# Estimates from a network trained on simulations for real and hypothetical materials (not calculations)

With ML-r2SCAN, we obtain for a-SiWMgOx (Si:W:Mg = 90:5:5) (remark: a learned potential made the glass) a static dielectric constant of 4.20.